Surrogate-model predictions

crystal  method  remark  interface separation energy [J/m^2]
Pm$\bar{3}$n V$_{3}$Sb(110)/Pnna GeAsSe(001) stack  ML-predicted r2SCAN+rVV10  this method failed a lab check: work of separation  3.52